Estimated by a model fitted to DFT

We ran ML-estimated DFT-r2SCAN on W hopping between interstitial positions in monoclinic hafnia (P21/c) (q=0) and found that its migration barrier is 2.82 eV.